# Learned estimates of DFT results for real and hypothetical materials (not calculations)

ML-r2SCAN run on AgBaP [No. 62], Ag–Ba exchange defect, charge: 0 finished: energy cost of swapping two nearby atoms = 2.6 eV
ML-r2SCAN run on Sc5Y4 [No. 139], Sc–Y exchange defect, charge: 0 finished: energy cost of swapping two nearby atoms = 0.0 eV
ML-r2SCAN run on AlYS3 [No. 62], Al–Y exchange defect, charge: 0 finished: energy cost of swapping two nearby atoms = 2.2 eV
ML-r²SCAN+rVV10 run on GaCdSbSe [No. 160], Cd–Ga exchange defect, charge: 0 finished: energy cost of swapping two nearby atoms = 1.0 eV
ML-r2SCAN run on Ga2Zr3O [No. 213], Ga–Zr exchange defect, charge: 0 finished: energy cost of swapping two nearby atoms = 3.1 eV
ML-r2SCAN run on Ni3MnTe2S2 [No. 38], Mn–Ni exchange defect, charge: 0 finished: energy cost of swapping two nearby atoms = 0.5 eV
ML-r2SCAN run on GaPt3 [No. 194], Pt–Ga exchange defect, charge: 0 finished: energy cost of swapping two nearby atoms = 1.2 eV
ML-r2SCAN run on Zr3SiO8 [No. 121], Si–Zr exchange defect, charge: 0 finished: energy cost of swapping two nearby atoms = 2.0 eV
ML-r2SCAN run on PtMn2B2 [No. 65], Pt–Mn exchange defect, charge: 0 finished: energy cost of swapping two nearby atoms = 1.7 eV
ML-r2SCAN run on Ti2PdSr [No. 63], Ti–Pd exchange defect, charge: 0 finished: energy cost of swapping two nearby atoms = 1.2 eV
ML-r2SCAN run on Sr3Ir4Sn13 [Pm-3n], Sn and Sr on each other's sites, charge: 0 finished: energy cost of swapping two nearby atoms = 1.1 eV
ML-r2SCAN run on SrPd2Sn2 [Pmmm], Pd and Sn on each other's sites, charge: 0 finished: energy cost of swapping two nearby atoms = 1.4 eV